Estimates for ideal, clean interfaces

At the estimated r2SCAN+rVV10 level, the CaAgAs(10-10) (P-62m)/GeTe(111) (Fm-3m) interface shows a work of separation per unit area of 1.24 J/m2.
According to estimated r2SCAN+rVV10, I4/mcm Ta2B(101) on F-43m CdTe(111)A (remark: this method failed a lab check: work of separation) has a work of separation per unit area of 1.95 J/m2.
At the estimated r2SCAN+rVV10 level, the Nb2GaC(0001) (P6_3/mmc)/Pt(111) (Fm-3m) interface shows a work of separation per unit area of 6.01 J/m2.
According to estimated r2SCAN+rVV10, the Hf(0001) (P6_3/mmc)/RbTbS2(10-14) (R-3m) interface (remark: this method failed a lab check: work of separation) has a work of separation per unit area of 1.61 J/m2.
At the estimated r2SCAN+rVV10 level, P-31m PbSb2O6(10-11) on P-3m1 Er2O2Se(0001) shows a work of separation per unit area of 1.35 J/m2.
At the estimated r2SCAN+rVV10 level, Pnma CaZrO3(001) on Cmcm AgCuS(010) shows a work of separation per unit area of 0.64 J/m2.
At the estimated r2SCAN+rVV10 level, Pnma ZrPtGe(100) on I4/mcm Zr2Ni(101) shows a work of separation per unit area of 3.43 J/m2.
According to estimated r2SCAN+rVV10, the YB6(111) (Pm-3m)/LaInO3(110) (Pnma) interface (remark: this method failed a lab check: work of separation) has a work of separation per unit area of 1.95 J/m2.
At the estimated r2SCAN+rVV10 level, Fm-3m Ni(111) on Pm-3m HoHg(111) shows a work of separation per unit area of 3.09 J/m2.
According to estimated r2SCAN+rVV10, a Zr(0001)/LaInO3(010) stack (remark: this method failed a lab check: a work of adhesion's change between two substrates) has an interface separation energy of 4.11 J/m2.
At the estimated r2SCAN+rVV10 level, P-3m1 MgAl2C2(10-11) on I-42d CuGaSe2(110) shows a work of separation per unit area of 0.78 J/m2.
At the estimated r2SCAN+rVV10 level, the PtSb(10-11) (P6_3/mmc)/Cu2ZnSiTe4(001) (I-42m) interface (remark: this method failed a lab check: work of separation) shows a work of separation per unit area of 1.18 J/m2.